Estimates from a network trained on simulations for real and hypothetical materials

Calculations on copper(II) titanate (C2/m, no. 12) (at a temperature of 300 K) with ML-r2SCAN+rVV10 yield a lattice contribution to thermal conductivity in the isotopically pure limit of 7.5 W m-1 K-1.